Predictions of a model fitted to DFT for materials that may not exist (not first-principles results).

ML-r²SCAN+rVV10 run on amorphous Zr81Sc11Ti8 oxide (remark: a learned potential made the glass) finished: mass density (ρ) = 5.3 g/cc
ML-DFT (LDA) run on NaPo₃ (Pm-3m, #221), (111) face finished: work function Φ = 4.4 eV
ML-HSE06 + SOC run on GaAs₀.₄₃₇₅P₀.₄₃₇₅Sb₀.₁₂₅/In₀.₆₂₅Al₀.₃₇₅As₀.₆₂₅P₀.₃₇₅ heterostructure, (110) orientation, at the in-plane lattice constant of GaSb (remark: this method failed a lab check) finished: valence-band edge of GaAs₀.₄₃₇₅P₀.₄₃₇₅Sb₀.₁₂₅ above that of In₀.₆₂₅Al₀.₃₇₅As₀.₆₂₅P₀.₃₇₅ = 0.5 eV
ML-hybrid DFT (HSE06) run on MgRh₂F₁₂ (P-1, #2) finished: electronic contribution to the dielectric constant = 2.9
ML-HSE06 + SOC run on In₀.₁₂₅Al₀.₈₇₅P/AlAs₀.₈₁₂₅Sb₀.₁₈₇₅ heterostructure, (001) orientation, at the in-plane lattice constant of GaAs (remark: this method failed a lab check) finished: valence-band edge of In₀.₁₂₅Al₀.₈₇₅P above that of AlAs₀.₈₁₂₅Sb₀.₁₈₇₅ = -0.7 eV
ML-r²SCAN+rVV10 run on amorphous Si₀.₇₁Y₀.₁₈B₀.₁₁O₁.₈₅₅ (remark: a learned potential made the glass) finished: modulus of elasticity = 65 GPa
ML-r²SCAN with HSE06's shift run on amorphous AlSiZrOxNy (Al:Si:Zr = 51:42:7, O:N = 92:8) (remark: a learned potential made the glass; this method failed a lab check) finished: estimated band gap energy by the Tauc method = 5.3 eV
an ML model of a learned potential run on amorphous Te13Sb5Se82 finished: mass density (ρ) = 4.5 g/cc
ML-DFT (r2SCAN) run on largely disordered TiRu on amorphous ZrO2 (remark: a learned potential made the glass) finished: work per unit area to separate the interface without relaxation = 4.1 J m-2
ML-r²SCAN+rVV10 run on B₂SiSe₄ (I222, #23), (210) face finished: ionization potential = 5.5 eV
ML-r²SCAN with HSE06 band edges run on Hf₂N₂S (P-3m1, #164), oxygen on the sulfur site, in the growth regime where the defect forms most readily (remark: further charges may be stable) finished: defect formation energy with E_F halfway between the VBM and CBM = 1.5 eV
ML-DFT (r2SCAN) run on MoMn2P (Cmcm) finished: estimated bandgap energy = 0.0 eV